non-crystalline La–Ca–O (24.6 at.% La, 19.3 at.% Ca and 56.1 at.% O) was studied in ML-r2SCAN with HSE06's shift (remark: a learned potential made the glass; this method failed a lab check), where its estimated Tauc gap equals 4.6 eV.

amorphous Ge19As16Se65 was studied in ML-r2SCAN with HSE06's shift (remark: a learned potential made the glass; this method failed a lab check), where its estimated Tauc gap equals 1.7 eV.

Within ML-r2SCAN with HSE06's shift, non-crystalline Na–Ca–O (46.2 at.% Na, 15.4 at.% Ca and 38.5 at.% O) (remark: a learned potential made the glass; this method failed a lab check) is found to have an estimated Tauc gap of 3.2 eV.

Within ML-r2SCAN with HSE06's shift, non-crystalline Si–B–O–N (33.1 at.% Si, 5.4 at.% B, 36.3 at.% O and 25.2 at.% N) (remark: a learned potential made the glass; this method failed a lab check) is found to have an estimated Tauc gap of 5.2 eV.